Estimated by a model fitted to DFT

Pnma Nb2C(011) on Pm-3m CsPbCl3(100) by ML-r2SCAN+rVV10 (remark: this method failed a lab check: work of separation) -> W<sub>sep</sub> 1.5 J/m2